1. Sm4NiCu2Ga (R-3m): ML-r2SCAN absorptive part of the interband relative permittivity at 0.75 eV 44.0
2. Ba3SnGa3 (Cmm2): ML-r2SCAN absorptive part of the interband relative permittivity at 0.75 eV 16.8
3. Hf2ZrAl (Pmma): ML-r2SCAN absorptive part of the interband relative permittivity at 0.75 eV 49.5
4. Sr2CuSn3Sc4 (P-4m2): ML-r2SCAN absorptive part of the interband relative permittivity at 0.75 eV 19.2
5. Ni2Pt3Au (P4/mmm): ML-r2SCAN absorptive part of the interband relative permittivity at 0.75 eV 58
6. Sr9Zn23Ge4Au4 (Fm-3m): ML-r2SCAN absorptive part of the interband relative permittivity at 0.75 eV 46.4
7. Mg2Ru3Zn6 (C2/m): ML-r2SCAN absorptive part of the interband relative permittivity at 0.75 eV 29.5
8. ScMnCo2Ir2Al2 (P-6m2): ML-r2SCAN absorptive part of the interband relative permittivity at 0.75 eV 39.8
9. Ti2Co2CuGa5 (P4/mbm): ML-r2SCAN absorptive part of the interband relative permittivity at 0.75 eV 47.0
10. LaRuIn (C2/m): ML-r2SCAN absorptive part of the interband relative permittivity at 0.75 eV 34.1
11. In5Ga2Zn2 (C2/m): ML-r2SCAN absorptive part of the interband relative permittivity at 0.75 eV 120
12. Y7MgTe2Pd5Se7 (P4/mmm): ML-r2SCAN absorptive part of the interband relative permittivity at 0.75 eV 8.9